Rough figures, taken from calculations and perturbed at random.

Approximate DFT (r2SCAN) | C substituting for As or P at the In0.5Ga0.5As/InP(001) interface (at a coverage of 1.43 × 10¹⁴ atoms cm⁻²) | energy at the P site in bulk InP relative to the main interface site | about 0.21 eV
The energy on the substitutional site in the interior of Si relative to the main interface site obtained with approximate hybrid DFT (HSE06) for C in place of Ge or Si at the interface of Si0.5Ge0.5 on Si(110) (1.19×10¹⁴ per cm²) (remark: the alloy is an ordered stand-in) is about 0.07 eV.
Approximate DFT (r2SCAN) puts the relative energy (substituting for Ge in atomic layer 3 of Si0.75Ge0.25, vs. main interface site) for Bi substituting for Ge or Si at the Si/Si0.75Ge0.25(001) interface (at a coverage of 1.66 × 10¹⁴ atoms cm⁻²) (remark: the alloy is an ordered stand-in) at about -0.06 eV.
According to approximate DFT (r2SCAN), the energy on the substitutional site in the interior of Si relative to the main interface site for indium occupying Ge or Si lattice sites at the interface of Si0.5Ge0.5 on (110)-oriented silicon (at a coverage of 1.19 × 10¹⁴ atoms cm⁻²) (remark: the alloy is an ordered stand-in) equals 0.22 eV.
Result for indium occupying Ge or Si lattice sites at the interface of Si0.75Ge0.25 on (001)-oriented silicon (at a coverage of 1.69 × 10¹⁴ atoms cm⁻²) (remark: the alloy is an ordered stand-in), approximate DFT (r2SCAN) level, energy on the substitutional site in the interior of Si relative to the main interface site: 0.14 eV.
The short answer is that the approximate DFT (r2SCAN) substitutional impurity energy on the silicon site in the sixth atomic plane of Si0.25Ge0.75, referenced to the principal interface site for substitutional As on Ge or Si sites at the Ge/Si0.25Ge0.75(001) interface (at a coverage of 1.59 × 10¹⁴ atoms cm⁻²) (remark: the alloy is an ordered stand-in) is 0.00 eV.
System: substitutional Zn on Ge or Si sites at the Ge/Si0.25Ge0.75(001) interface (at a coverage of 1.59 × 10¹⁴ atoms cm⁻²) (remark: the alloy is an ordered stand-in); functional: approximate DFT (r2SCAN); total energy with the impurity replacing Ge in the first atomic layer of Si0.25Ge0.75 minus that with it at the main interface site: about 0.1 eV.
Result for the GaAs/Ge(110) interface containing Cl interstitials (at a coverage of 1.46 × 10¹⁴ atoms cm⁻²), approximate DFT (r2SCAN) level, energy of the interstitial configuration in the interior of germanium, measured from the primary interface site: about 0.4 eV.
Property: energy at the Ga site in bulk Al0.5Ga0.5As relative to the main interface site; system: Si in place of Al or Ga at the interface of Al0.5Ga0.5As on GaAs(001) (1.56×10¹⁴ per cm²); approximate hybrid DFT (HSE06) value: about -0.04 eV.
The energy of the interstitial configuration in the interior of silicon, measured from the primary interface site that approximate hybrid DFT (HSE06) assigns to H in an interfacial interstitial site of the Si-on-Si0.75Ge0.25(001) heterostructure (at a coverage of 1.66 × 10¹⁴ atoms cm⁻²) (remark: the alloy is an ordered stand-in) is about 0.0 eV.
In this work, the energy of an interstitial at the interface relative to the main interface site for F as an interstitial at the interface of GaAs on Ge(001) (1.55×10¹⁴ per cm²) at the approximate DFT (r2SCAN) level is 0.0 eV.
We consider the Si0.75Ge0.25/Si(110) interface containing Cu interstitials (at a coverage of 1.19 × 10¹⁴ atoms cm⁻²) (remark: the alloy is an ordered stand-in), for which the approximate DFT (r2SCAN) energy of an interstitial at the interface relative to the main interface site is 0.0 eV.
Estimated total energy with the impurity replacing Ga in the first atomic layer of GaAs minus that with it at the main interface site for Mg in place of Al or Ga at the interface of Al0.25Ga0.75As on GaAs(001) (1.56×10¹⁴ per cm²) (approximate hybrid DFT (HSE06)): about -0.05 eV.
